Crystal  Functional  Remark  E-modulus [GPa]
non-crystalline zinc indium gallium zirconium oxide (Zn₀.₄₅In₀.₂₉Ga₀.₁₅Zr₀.₁₁O₁.₃₃)  ML-r2SCAN+rVV10  a learned potential made the glass  104
non-crystalline Y₂₄.₅Hf₁₇O₃₃.₉N₂₄.₆  ML-r2SCAN+rVV10  a learned potential made the glass  123
amorphous B74Nb26 oxide  ML-r2SCAN+rVV10  a learned potential made the glass  42.9
a-Fe-B-Si (15 at.% B and 12 at.% Si, balance Fe)  ML-DFT-r2SCAN  a learned potential made the glass; the modulus is about 15% above a fully relaxed glass's  171
non-crystalline (Ge₀.₃₅Sn₀.₃₅Te₀.₃)O₂  ML-r2SCAN+rVV10  a learned potential made the glass  67
non-crystalline SiC₀.₅₁₅ (mass density 2.516 g cm⁻³)  ML-r2SCAN+rVV10  a learned potential made the glass  177
non-crystalline Si-Sn-In (10 at.% Sn and 9 at.% In, balance Si)  ML-r2SCAN+rVV10  a learned potential made the glass  84
non-crystalline Si-As-La (22 at.% As and 9 at.% La, balance Si)  ML-r2SCAN+rVV10  a learned potential made the glass  76
non-crystalline Ge-As-S-Se (26 at.% As, 24 at.% S and 22 at.% Se, balance Ge)  ML-r2SCAN+rVV10  a learned potential made the glass  24.5
non-crystalline Si₂₄.₇B₁₃Y₂.₈O₃₂.₁N₂₇.₄  ML-r2SCAN+rVV10  a learned potential made the glass  117
amorphous B69Hf24La7 oxide  ML-r2SCAN+rVV10  a learned potential made the glass  67
amorphous Si23Ge14Sb5Te58  ML-r2SCAN+rVV10  a learned potential made the glass  20.8